Output of a DFT surrogate

## oxygen in cobalt at 550 K
ML-r2SCAN results
ΔG_seg (bulk → GB): -1.04 eV

## monoclinic Ca5NiO6 (space group #12), (001) surface plane, from the bulk band edges
ML-r²SCAN+U results
IP: 4.30 eV

## trigonal BeGeTe (space group #156)
ML-r²SCAN+rVV10 results
remark: without LO-TO splitting
highest-frequency Γ mode without LO–TO splitting: 544 cm⁻¹

## P6/mmm HfB2(10-11)/C2/c Bi2Se3O10(100) interface
ML-r²SCAN+rVV10 results
remark: this method failed a lab check
work of interfacial separation: 2.36 J/m2

## La2O3 (space group Pnma), at 300 K
ML-r2SCAN results
lattice thermal conductivity κl in the absence of isotopic disorder: 2.32 W/(m·K)

## orthorhombic V4Fe2BiIr4 (space group #25)
ML-r²SCAN+D4 results
predicted band gap Eg: 0.00 eV

## orthorhombic RaLa2TiO5 (space group #44)
ML-r²SCAN+U results
plasma energy ħω_p: 0.85 eV

## orthorhombic Al5Ga10Re3 (space group #64)
ML-r2SCAN results
E_form: -0.14 eV atom⁻¹